Values estimated by a neural network for real and hypothetical materials (not simulated directly).

With ML-r2SCAN, quasi-harmonic to first order, we obtain for CoZn2 (Fm-3m) a r2SCAN-calculated average linear thermal expansivity at room temperature of 16.1 ppm/°C. With ML-r2SCAN+rVV10, we obtain for amorphous Ge23.3Al5.2W4.3O67.2 (remark: a learned potential made the glass) a mass density ρm of 3.91 g/cm³. Calculations on the junction between Cd0.0625Mg0.9375Se0.6875Te0.3125 and InP0.875Sb0.125 (substrate: InP(001)) with ML-HSE06 + SOC (remark: this method failed a lab check) yield a conduction band offset (InP0.875Sb0.125 relative to Cd0.0625Mg0.9375Se0.6875Te0.3125) of -0.85 eV. Calculations on amorphous Ge41In18Sb23Te18 with ML-r2SCAN meta-GGA (remark: a learned potential made the glass) yield a static relative permittivity of 32.9. With ML-r2SCAN+rVV10, we obtain for amorphous Ge11Ga32S40Te17 (remark: a learned potential made the glass) a mass density ρm of 4.18 g/cm³. Calculations on a (001)-oriented PaBr11 surface (P-1) with ML-r2SCAN+rVV10 yield a surface energy γ of 0.12 J/m². With ML-r2SCAN meta-GGA, we obtain for YAg on AlGaN2(0001) a specific interfacial energy of 0.00 J/m². With ML-r2SCAN+rVV10, we obtain for Mo4C (P21/c) a K0 of 287 GPa. Calculations on BePd in contact with a-Al2O3 with ML-r2SCAN meta-GGA (remark: a learned potential made the glass; this method failed a lab check) yield an effective workfunction Φ_eff of 4.20 eV. Calculations on C26H38Te2 (P-1) with ML-r2SCAN+rVV10 yield an electron band mass of 3.3 m_e. With ML-HSE06 hybrid DFT, we obtain for C15H16O5 (P-1) an estimated band-gap energy of 3.70 eV. With ML-DFT-LDA, we obtain for Zr5ThN5 (C2/m) a formation energy of -1.83 eV per atom.